Compound; Space group; Theory; ⟨ħω_p⟩ [eV]
monoclinic B12 In1 Lu8 Tl3; P2/m, #10; ML-r2SCAN, from the Fermi surface; 3.36